Estimates for ideal, clean interfaces

Pm-3n Mo3Ga(111) on Fm-3m SrF2(111) was studied in ML-predicted r2SCAN+rVV10 (remark: this method failed a lab check: work of separation), where its work of separation equals 1.5 J/m².
Within ML-predicted r2SCAN+rVV10, Fm-3m Cu(100) on I-42d CuBS2(110) (remark: this method failed a lab check: work of separation) is found to have a work of separation of 1.2 J/m².
Li(110)/Mg-terminated KMgF3(001) was studied in ML-predicted r2SCAN+rVV10 (remark: this method failed a lab check: a work of adhesion's change between two substrates), where its work of separation equals 0.6 J/m².
Within ML-predicted r2SCAN+rVV10, a P63/mmc Cd(0001)/I41/amd Sn(110) junction is found to have a work of separation of 1 J/m².
Within ML-predicted r2SCAN+rVV10, an I4/mmm Th2N2Te(102)/Pbam Bi2Al4O9(001) junction is found to have a work of separation of 0.9 J/m².
Within ML-predicted r2SCAN+rVV10, a Pnma Ir2Si(010)/R-3 ZnTiO3(10-14) junction (remark: this method failed a lab check: work of separation) is found to have a work of separation of 1.3 J/m².
a Pm-3m SrTl(111)/P4/mbm Hf3Ge2(110) junction was studied in ML-predicted r2SCAN+rVV10, where its work of separation equals 2.3 J/m².
a P63/mmc Ru(0001)/P213 PtAl(111) junction was studied in ML-predicted r2SCAN+rVV10, where its work of separation equals 3.8 J/m².
an I4/mmm In(101)/Pnma LaAsTe(001) junction was studied in ML-predicted r2SCAN+rVV10 (remark: this method failed a lab check: work of separation), where its work of separation equals 0.9 J/m².
a P63/mmc Mg(0001)/I-43d Th3Sb4(110) junction was studied in ML-predicted r2SCAN+rVV10 (remark: this method failed a lab check: work of separation), where its work of separation equals 1.2 J/m².
a Cmc21 MoP2(111)/P63/mmc V2AlC(0001) junction was studied in ML-predicted r2SCAN+rVV10, where its work of separation equals 4.5 J/m².
Within ML-predicted r2SCAN+rVV10, Pt(001) on NiSi(111) (MnP structure) (remark: this method has passed no lab check, and failed one on pairs that react) is found to have a work of separation of 4.4 J/m².